Values estimated by a neural network for possibly hypothetical materials:

[ML-DFT (r2SCAN)] SrGe6B2Rh4W (space group Pm): interband ε2 (1 eV) = 20
[ML-DFT (r2SCAN)] Rh7Pd3 (space group C2/m): interband ε2 (1 eV) = 69
[ML-DFT (r2SCAN)] BaCaCo4Ge4 (space group P-31m): interband ε2 (1 eV) = 25
[ML-DFT (r2SCAN)] Mn2AuTe6 (space group Pbca): interband ε2 (1 eV) = 26
[ML-DFT (r2SCAN)] LaRe3Al2 (space group P6/mmm): interband ε2 (1 eV) = 43
[ML-DFT (r2SCAN)] Y3Mg3Ir5Au (space group P4_2mc): interband ε2 (1 eV) = 44
[ML-DFT (r2SCAN)] TaNi9Sn2 (space group P4/mmm): interband ε2 (1 eV) = 65
[ML-DFT (r2SCAN)] YRuZn (space group Imma): interband ε2 (1 eV) = 38
[ML-DFT (r2SCAN)] Na4Fe7Bi3As14Pd7 (space group P-3m1): interband ε2 (1 eV) = 28
[ML-r²SCAN+rVV10] MnVSe4 (space group P2/m): interband ε2 (1 eV) = 15
[ML-DFT (r2SCAN)] HfTaPd6 (space group P6_3/mmc): interband ε2 (1 eV) = 16
[ML-DFT (r2SCAN)] La14HfZrGa6Fe2 (space group Amm2): interband ε2 (1 eV) = 45
[ML-DFT (r2SCAN)] FeSiRh4Al2 (space group P4/mmm): interband ε2 (1 eV) = 22
[ML-DFT (r2SCAN)] Cu8Bi3As (space group Pbam): interband ε2 (1 eV) = 39
[ML-DFT (r2SCAN)] K2Hf4MgAl3Ge4 (space group P-62m): interband ε2 (1 eV) = 18
[ML-DFT (r2SCAN)] La2YPd9 (space group P4/mmm): interband ε2 (1 eV) = 1.5